Neither calculated nor measured, every value below is a machine-learned model's estimate of what the named method would find. Some random noise has been added.

For the ErAu/Si(111) interface with a substitutional Te atom (remark: an idealized interface), the ML-r2SCAN best-site segregation energy (interface minus semiconductor interior) is about -1.6 eV.
Applied to a single Ga atom replacing Si at the interface of SiGe(001) with an overlayer of Ti3Rh5 (remark: an idealized interface), ML-r2SCAN gives the interface segregation energy (referenced to the dopant inside the semiconductor, negative if the best interface site attracts it) as -0.46 eV.
Question: For In on a host lattice site placed at the NiSi2-on-SiGe(001) interface (remark: an idealized interface), what is the segregation energy per atom (most stable interface position minus a position inside the semiconductor) in ML-r2SCAN? Answer: -0.4 eV.
ML-r2SCAN bulk-to-interface segregation energy for the Nb interstitial in the interfacial region of Pd5B2/Si(111) (remark: an idealized interface): -1.7 eV.
Property: segregation energy per atom (most stable interface position minus a position inside the semiconductor); system: the Ga-on-Si substitution at the junction of Zr3Cu4Si2 and Si(110) (remark: an idealized interface); ML-r2SCAN value: about -0.9 eV.
According to ML-r2SCAN, the dopant segregation energy for a single Pt interstitial at the interface of Si(111) with an overlayer of Ir (fcc) (remark: an idealized interface) equals about -2.4 eV.
Applied to the In_Si substitutional defect at an interface site in the Pb/Si(110) stack (remark: an idealized interface), ML-r2SCAN gives the best-site segregation energy as about -1.37 eV.
We consider the ScIn3 (relaxed from COD 1539387)/Si(001) heterointerface hosting one Cu atom in an interstitial position (remark: an idealized interface), for which the ML-r2SCAN solute segregation energy (energy with the dopant at its preferred interface site less that with it in the semiconductor) is about -1.7 eV.
Turning to the PdSn/Si(111) heterointerface hosting a single Se atom replacing Si (remark: an idealized interface), the ML-r2SCAN bulk-to-interface transfer energy (dopant energy at the best interface site minus that in the semiconductor) amounts to about -2.2 eV.
At the ML-r2SCAN level, the segregation energy (negative when the best interface site is more stable than a site inside the semiconductor) for the Ru_i defect at the interface that Si(110) forms with RhO2 (relaxed from COD 1538934) (remark: an idealized interface) is about -2.3 eV.
For a system consisting of an extra Ni atom between lattice sites in the interfacial region of Y2Au/Si(001) (remark: an idealized interface), the ML-r2SCAN segregation energy (minimum dopant energy over interface sites minus its energy within the semiconductor) is -1.1 eV.
The ML-r2SCAN result for the segregation energy per dopant atom of an extra Pt atom between lattice sites at the buried interface of ZrGe-covered Si(111) (remark: an idealized interface) is -2.3 eV.
With ML-r2SCAN, the energy of segregation (dopant at the optimal interface site minus dopant in the semiconductor) for Be at a site normally held by Si at the buried interface of RhGa-covered Si(001) (remark: an idealized interface) is about -2.1 eV.
